Estimated by a model fitted to DFT

4H-SiC (P63mc), Mg on Si's site next to interstitial Li / ML-estimated HSE06 / binding energy (attraction positive) for Mg_Si(-2) + Li_i(+1) → Mg_Si–Li_i(-1): 1.63 eV
c-Si, Pt_Si substitution next to interstitial Cr / ML-HSE06 (remark: shallow levels aren't counted) / E_C − ε(+1/0): 0.78 eV
Ge-I, substitutional Ag on the Ge sublattice paired with a H interstitial / estimated HSE06 (remark: shallow levels aren't counted) / -1/-2 level below the conduction band minimum: 0.1 eV
zinc-blende GaAs, complex of copper on the gallium site and a germanium atom occupying a gallium site / ML-predicted HSE06 / binding energy (positive if they attract) (Cu_Ga(-1) + Ge_Ga(+1) → Cu_Ga–Ge_Ga(0)): 0.35 eV
monoclinic HfO2, V_Hf defect and one Se atom in place of a host O atom side by side / surrogate HSE06 / pair binding energy at total charge +2: 7.02 eV
α-Al2O3 (R-3c), Be on Al's site next to interstitial H / estimated HSE06 (remark: shallow levels aren't counted) / ε(+2/+1) referenced to the valence band edge: 0.52 eV
zinc-blende SiGe, one Zn atom in place of a host Ge atom adjacent to the As-on-Si substitution, an ordered alloy / ML-HSE06 / E_B (neutral): 2.12 eV
anatase TiO2 (I41/amd), P on the Ti site next to Sr on the Ti site / ML-predicted HSE06 / binding energy in the neutral charge state: 2.92 eV
hexagonal La2O3, 1NN complex of C at a site normally held by O with Si on the La sublattice / estimated HSE06 / complex binding energy with E_F at the conduction band's bottom: 0.94 eV
rutile GeO2 (P42/mnm), F on O's site next to I on O's site / ML-estimated HSE06 (remark: shallow levels aren't counted) / +3/+2 level below the conduction band minimum: 3.67 eV
monoclinic Ga2O3, Ga monovacancy directly beside a single Ga vacancy / surrogate HSE06 / neutral complex dissociation energy: 1.65 eV
wurtzite GaN (P63mc), Mg replacing a Ga atom paired with a Fe_i interstitial / ML-estimated HSE06 (remark: shallow levels aren't counted) / +2/+1 transition level relative to the CBM (downward): 2.44 eV
W (Im-3m), vacancy-mediated S diffusion, bcc, on W's site, paired with a vacancy of W / surrogate r2SCAN / rate-limiting migration barrier: 1.96 eV
zinc-blende GaP, Ni atom at an interstitial site beside Ta substituting for Ga / surrogate HSE06 / binding energy (positive if they attract) (Ta_Ga(+2) + Ni_i(0) → Ta_Ga–Ni_i(+2)): 0.17 eV
LiTaO3 (R3c), interstitial Sn atom carrying total charge +4, rhombohedral / estimated r2SCAN / energy barrier for diffusion (excluding formation): 2.98 eV
rock-salt MgO, N on the O site paired with Zr substituting for Mg / ML-HSE06 / binding energy at E_F = mid-gap: 1.9 eV
HfZrO4 (Pc), O on Zr's site next to interstitial O, an ordered alloy / ML-estimated HSE06 (remark: shallow levels aren't counted) / ε(0/-2) measured down from the conduction band edge: 3.47 eV
InGaZnO4 (P2/m), nearest-neighbor pair of a H atom at an interstitial site and Fe on the Ga site, an ordered alloy / ML-predicted HSE06 / E_B (neutral): 0.99 eV
ZrO2, Ta interstitial, q = +2, tetragonal / estimated HSE06 / migration barrier: 2.17 eV
bulk hexagonal BN, N on B's site next to Ti on B's site / ML-HSE06 / binding energy (positive if they attract) (between neutral defects): 1.22 eV
orthorhombic Si2N2O, Li on Si's site next to a vacancy of N / ML-HSE06 (remark: shallow levels aren't counted) / thermodynamic charge transition level (0/-1) from the valence band: 2.08 eV
c-BAs, complex of a Re atom occupying a B site and a N_i interstitial / estimated HSE06 (remark: shallow levels aren't counted) / transition level above valence band (+1/0): 1.1 eV
bulk 2H-WSe2, nearest-neighbour pair of a single Mg atom replacing W and S on the Se sublattice / surrogate HSE06 / E_B (neutral): 0.53 eV
w-AlN, 1NN complex of Be on the Al sublattice with one Fe atom in place of a host Al atom / ML-predicted HSE06 / equilibrium binding energy at the valence band's top: 0.14 eV